Estimates, from a fitted model

For each compound: ML-estimated bulk modulus K [gigapascals]; ML-estimated melting point [K]
Zn₀.₉₆Fe₀.₀₄Se | 64 1600
TiMnRu₂ [P4/mmm, no. 123] | 221 2000
B₂Mo₃Ir | 329 2300
Ce₂IrC₈ | 116 1900
Mn(AsF₆)F | 16.4 540
BaAg2Se2 | 46.9 1400
Li₆HoSi₆PO₁₉ | 91 1400
LaTlGaHg₂ | 59 970
Li₆Ge₂O₇ | 72 1500
ZnCoSe₂ | 56 1400
Ca₁₃.₂₅Ni₀.₇₅Si₁₉ | 61 1400
ordered Al₀.₅Ga₀.₅ | 67 490
AlHS₂ | 28.1 860
Ta₅S₆ | 130 2000
HfVSb | 121 2000
Be₂In₃ | 70 820